WCrRh₆ [No. 187] by ML-DFT-r2SCAN -> daylight through a 10 nm film 8.6 %
Zn₈Cu₄Ni₈Pd₃Pt₄ [No. 139] by ML-DFT-r2SCAN -> daylight through a 10 nm film 25 %
CaHfAs [No. 129] by ML-DFT-r2SCAN -> daylight through a 10 nm film 42 %
Hf2GeN [P63/mmc] by ML-DFT-r2SCAN -> daylight through a 10 nm film 24 %
Y₂NiPt₄Al₃ [No. 115] by ML-DFT-r2SCAN -> daylight through a 10 nm film 30 %
Hf3Mn3Ni16As16 [P-1] by ML-DFT-r2SCAN -> daylight through a 10 nm film 26 %
HfPdSi [No. 62] by ML-DFT-r2SCAN -> daylight through a 10 nm film 22 %
Cu2IrSeS2 [C2/m] by ML-DFT-r2SCAN -> daylight through a 10 nm film 40 %
AuGe₂ [No. 225] by ML-r2SCAN+rVV10 -> daylight through a 10 nm film 15 %
ordered LaIn₁.₅Ga₀.₅ [No. 25] by ML-DFT-r2SCAN -> daylight through a 10 nm film 30 %
yttrium disilicide [No. 63] by ML-DFT-r2SCAN -> daylight through a 10 nm film 30 %
AgZr₂S₄ [No. 166] by ML-DFT-r2SCAN -> daylight through a 10 nm film 56 %
Sr3CeAl8 [R3m] by ML-DFT-r2SCAN -> daylight through a 10 nm film 24 %
Nb4GaC2Si [P-6m2] by ML-DFT-r2SCAN -> daylight through a 10 nm film 22 %
Y3Pu4Ti8Ru5Rh10 [P4/mmm] by ML-DFT-r2SCAN -> daylight through a 10 nm film 19 %
Re₄Ta₄Mo₃ [No. 139] by ML-DFT-r2SCAN -> daylight through a 10 nm film 17 %